Estimated by a model fitted to DFT

| compound | theory | remark | work of separation W_sep [J/m2] |
|---|---|---|---|
| TaN(11-20) (P-6m2)/Ar(100) (Fm-3m) | ML-predicted r2SCAN+rVV10 | this method failed a lab check: work of separation | 0.2 |
| Pt3Sn(111) on LaInO3(100) (orthorhombic perovskite structure) | ML-predicted r2SCAN+rVV10 | this method failed a lab check: a work of adhesion's change between two substrates | 1.4 |
| C-terminated Ti3AlC(111) (antiperovskite structure)–Rh(001) interface | ML-predicted r2SCAN+rVV10 | this method has passed no lab check, and failed one on pairs that react | 5.7 |
| P63/mmc Lu(10-10) on I-42m Cu2WS4(001) | ML-predicted r2SCAN+rVV10 | this method failed a lab check: work of separation | 2.3 |
| Pnnm InS(010) on F-43m CdSe(110) | ML-predicted r2SCAN+rVV10 | - | 0.6 |
| PdAs2(110) (Pa-3)/Cs2PtCl6(110) (Fm-3m) | ML-predicted r2SCAN+rVV10 | this method failed a lab check: work of separation | 0.3 |
| Pm-3m HoTl(110) on I-4 Ti3Ge(110) | ML-predicted r2SCAN+rVV10 | - | 2.4 |
| Fm-3m CoSi2(110) on I-42m Cu2CdSnTe4(001) | ML-predicted r2SCAN+rVV10 | this method failed a lab check: work of separation | 1.2 |
| LaCuO3(10-14) (R-3c)/Zr3Ge(100) (P42/n) | ML-predicted r2SCAN+rVV10 | - | 5.7 |
| Cu3AsS4(010) (Pmn21)/SrF2(111) (Fm-3m) | ML-predicted r2SCAN+rVV10 | - | 0.3 |
| Pm-3m ErMg(100) on Fm-3m Pt(110) | ML-predicted r2SCAN+rVV10 | - | 5.5 |
| HoRh(111) (Pm-3m)/MgAu(111) (Pm-3m) | ML-predicted r2SCAN+rVV10 | - | 3.2 |